Estimates for ideal, clean interfaces

formula & functional & remark & work of separation per unit area [J m⁻²] \\
\hline
Ti$_{4}$O$_{5}$ (100) deposited on tetragonal YSi$_{2}$ (001) & surrogate r²SCAN+rVV10 & - & 2.1 \\
RbSmO$_{2}$ (10$\bar{1}$4) deposited on BaWO$_{4}$ (112) & surrogate r²SCAN+rVV10 & - & 0.8 \\
Pt$_{2}$Si (100) deposited on CdCl$_{2}$ (0001) & surrogate r²SCAN+rVV10 & this method failed a lab check: work of separation & 0.3 \\
Fd-3m Si(100) on I4/mmm Sr3Ti2O7(001) & surrogate r²SCAN+rVV10 & - & 2.2 \\
MgB$_{2}$ (10$\bar{1}$1) deposited on CuAl (11$\bar{2}$) & surrogate r²SCAN+rVV10 & - & 2.5 \\
TaRu (110) deposited on Al$_{4}$C$_{3}$ (0001) & surrogate r²SCAN+rVV10 & this method failed a lab check: work of separation & 2.5 \\
LuRh$_{2}$ (100) deposited on TaN (10$\bar{1}$1) (P$\bar{6}$2m) & surrogate r²SCAN+rVV10 & - & 3.4 \\
RuGa$_{2}$ (010) deposited on Zn$_{2}$PN$_{3}$ (100) & surrogate r²SCAN+rVV10 & - & 1.6 \\